# Output of a DFT surrogate for known or invented materials (not simulated directly)

[ML-DFT-r2SCAN] Ag2CdSiSe2O2 (Fmm2, #42): incompressibility K = 64 GPa
[ML-DFT-r2SCAN] RhCu5 (Cmmm, #65): λ × ρ_0 = 10.5 ×10⁻¹⁶ Ω m²
[ML-r2SCAN+rVV10] Y3Sb2Se (Immm, #71): absorptive part of the interband relative permittivity at 1.25 eV = 1.33
[ML-r2SCAN with HSE06 band edges] Sc2Cu5Ag9I8Cl12 (P-1, #2), Cl_i, under the most favorable growth conditions for the defect (remark: further charges may be stable): defect formation energy of the +1 charge state for E_F at the valence band edge = 0.84 eV
[ML-DFT-r2SCAN] KMgSc6Fe14Sn6 (Immm): P(E_F) = -24 %
[ML-DFT-r2SCAN] Hf8Ga (I4/mmm): imaginary permittivity ε″ at 633 nm = 19.7
[ML-r2SCAN+U] Ni7Ga2O10 (Pbca, #61): highest LO phonon frequency at Γ = 632 cm⁻¹
[ML-r2SCAN and r2SCAN+rVV10] Ca2HgZnSe4 (I-42m, #121): frequency of the highest polar LO mode = 266 cm⁻¹